Machine-learning estimates, not calculations

Task: estimate the ML-estimated r²SCAN+rVV10 result for Al$_{3}$Sc (111) on a SiO$_{2}$ (100) (rutile structure) substrate (remark: this method failed a lab check: a work of adhesion's change between two substrates).
Answer: reversible work per unit area to separate the interface into two free surfaces 0.43 J/m^2

Q: What does ML-estimated r²SCAN+rVV10 give for P63/mcm Zr5Ge3(10-10) on P63/mcm Hf5Si3(10-10)?
A: The work per unit area to separate the interface into two free surfaces is 4.81 J/m^2.